Pt4InGaC2 in P-6m2 | ML-r²SCAN | formation energy -0.16 eV per atom
rhombohedral ZnNiC2O6(01-12) surface in R-3, from the bulk band edges | ML-r2SCAN+U | ionization potential 7.89 eV
orthorhombic SrInNbSe3 (strontium indium niobium selenide) in Cmcm | ML-r2SCAN+rVV10 | estimated band gap 0.00 eV
monoclinic LaY7O12 (lanthanum yttrium oxide) in C2/c, Zr substitutional on La | ML-DD-RSH-CAM (remark: further charges may be stable) | transition level above valence band (+1/0) 6.01 eV
ScTa15Co7C8 in Imm2, (100) surface | ML-r²SCAN | work function 4.25 eV
rhombohedral Y2PdBiSn intermetallic in R3m | ML-r2SCAN+D4 | formation energy -0.94 eV per atom
In0.375Al0.625As0.5625P0.4375–GaP heterointerface on a (110) GaAs substrate | ML-HSE06 + SOC (remark: this method failed a lab check) | hole barrier from the first layer into the second -0.08 eV
orthorhombic CaPdIn2 intermetallic in Cmcm, In–Pd antisite pair, charge: 0 | ML-r²SCAN | energy to exchange two nearby atoms 1.16 eV
amorphous Si0.54Al0.3B0.16OxNy (N/(N+O) = 0.68) | ML-r2SCAN+rVV10 (remark: a learned potential made the glass) | formation energy -1.65 eV/atom
Pr2Y4Mg3Ge6 in P6mm | ML-r²SCAN | resistivity at 300 K 66 μΩ cm
rhombohedral AgRhSe2 (silver rhodium selenide) in R-3m | ML-r²SCAN | electronic permittivity by r2SCAN 13.8
triclinic NH4GeLaO4 in P-1 | ML-G0W0 with spin-orbit coupling | estimated band gap 6.95 eV
amorphous Al0.58Hf0.23Si0.19OxNy (N/(N+O) = 0.16) | ML-r2SCAN+rVV10 (remark: a learned potential made the glass) | density 4.82 g/cm³
amorphous ZrO2 with a RhNb metal gate | ML-r²SCAN (remark: a learned potential made the glass; this method failed a lab check) | effective work function 4.08 eV
TaVS4 in P2/m | ML-HSE06 | estimated band gap 0.00 eV
hexagonal LaSF in P63/mmc | ML-r²SCAN | electronic permittivity 4.98
monoclinic LaTa2Co4B4Ir4 in Pm | ML-r²SCAN | bulk modulus 249 GPa
PrAsS4 in C2/m, (001) surface, from the bulk band edges | ML-r2SCAN+rVV10 (remark: 4f levels left out) | ionization potential 6.59 eV
tetragonal Sb2W3(001) surface in I4/mmm | ML-r²SCAN | surface energy 0.10 J/m²
amorphous Bi51Fe32Al17 oxide | ML-r2SCAN+rVV10 (remark: a learned potential made the glass) | density 7.13 g/cm³
hexagonal Zr6NbSn2 intermetallic in P-62m | ML-r²SCAN | bulk modulus 108 GPa
hexagonal SiC3(21-30) surface in P63mc, from the bulk band edges | ML-r²SCAN | ionization potential 5.36 eV
La2RuAgN in P31m | ML-r²SCAN | bulk modulus 94 GPa
monoclinic Ta4RhO7 (tantalum rhodium oxide) in C2/m | ML-r²SCAN (remark: without LO-TO splitting) | highest zone-center phonon frequency 737 cm⁻¹